{"formula": "Ca₃Rh₂Zn(10-14) slab", "sg": "R-3c", "xc": "ML-RPBE", "adsorption energy of CO calculated with the RPBE functional [eV]": -1.85}
{"formula": "AgGaAl(111) slab", "sg": "F-43m", "xc": "ML-r²SCAN", "r2SCAN Ead(CO) [eV]": -0.47}
{"formula": "Cr₅Cu₆Pd₃Se₂₀(010) slab", "sg": "Pmmn", "xc": "ML-RPBE", "RPBE ΔE_ads(*N) [eV]": 1.58}
{"formula": "Ca₂Zr₂Te₃S₃(110) slab", "sg": "I-42d", "xc": "an ML model of the study of adsorption in HSE06 (starting from r2SCAN's structures)", "ΔE_ads(CO) at the HSE06 level [eV]": -0.61}
{"formula": "HfIn3N4", "sg": "Pm-3m", "case": "(100) surface", "xc": "ML-RPBE", "RPBE ΔE_ads(*H) [eV]": -0.54}
{"formula": "Tl₃La₂AcSe₆(100) slab", "sg": "C2/m", "xc": "ML-RPBE", "RPBE ΔE_ads(*C) [eV]": 4.80}
{"formula": "Sr₆Cr₆Pt₂C₅N₂(10-11) slab", "sg": "P3m1", "xc": "an ML model of the study of adsorption in HSE06 (starting from r2SCAN's structures)", "ΔE_H* (HSE06) [eV]": -0.90}
{"formula": "Sn₂OsO₆(010) slab", "sg": "Cmmm", "xc": "an ML model of the study of adsorption in HSE06+D4 (starting from r2SCAN's structures)", "F* adsorption energy ΔE_ads (hybrid DFT, HSE06+D4) [eV]": 0.77}
{"formula": "TiVN2", "sg": "P4/mmm", "case": "(103) surface", "xc": "an ML model of the study of adsorption in HSE06 (starting from r2SCAN's structures)", "ΔE_H* (HSE06) [eV]": 0.17}
{"formula": "Ba₃Ga₁₄In₂(001) slab", "sg": "I4/mmm", "xc": "an ML model of the study of adsorption in HSE06 (starting from r2SCAN's structures)", "ΔE_O* (HSE06) [eV]": -0.22}
{"formula": "W₃Ga₂Ge₄(10-1) slab", "sg": "C2", "xc": "ML-r²SCAN", "E_ads(C) from r2SCAN [eV]": 1.97}
{"formula": "Sr₂Pd₁₀H(131) slab", "sg": "Cmm2", "xc": "ML-RPBE", "RPBE ΔE_ads(*H) [eV]": -0.58}
{"formula": "HfMo2C3", "sg": "P-3m1", "case": "(10-12) surface", "xc": "ML-RPBE", "adsorption energy of OH calculated with the RPBE functional [eV]": -0.58}
{"formula": "Ca₃Y₂Sb₄(110) slab", "sg": "P4₁", "xc": "an ML model of the study of adsorption in HSE06 (starting from r2SCAN's structures)", "ΔE_S* (HSE06) [eV]": -1.53}
{"formula": "Ti2AlN", "sg": "P63/mmc", "case": "(0001) surface", "xc": "an ML model of the study of adsorption in HSE06+D4 (starting from r2SCAN's structures)", "H* adsorption energy ΔE_ads (hybrid DFT, HSE06+D4) [eV]": -1.71}
{"formula": "Gd₃UO₄Cl₄(111) slab", "sg": "Pmm2", "xc": "an ML model of the study of adsorption in HSE06+D4 (starting from r2SCAN's structures)", "HSE06-D4 adsorption energy of OH [eV]": -1.58}